formula  symmetry  functional  remark  result
tetragonal Ca2OSe  P4/nmm, No. 129  ML-r²SCAN+rVV10  -  ZPE 41.7 meV atom⁻¹
rhombohedral MoB2-structured MoB2(10−14) covered by Ta(110)  -  ML-r²SCAN+rVV10  this method failed a lab check  adhesion energy Wad (capped at twice the metal's surface energy) 5.0 J/m^2